A fitted model's guesses for materials that may not exist.

| Crystal | Functional | Remark | Static k value |
|---|---|---|---|
| amorphous Si0.69Ti0.31O0.82N0.79 | ML-r²SCAN | a learned potential made the glass | 11.0 |
| amorphous Si56B26P18 oxide | ML-r²SCAN | a learned potential made the glass | 3.88 |